# Learned estimates of DFT results for possibly hypothetical materials

Calculations on non-crystalline Sc₀.₃₆Ga₀.₀₅Si₀.₁₃Se₀.₄₆ with an ML model of a learned potential yield a mass density of 3.96 g/cm³.
Calculations on amorphous Si36Ta36Y18Ti10 oxide with an ML model of a learned potential yield a mass density of 4.80 g/cm³.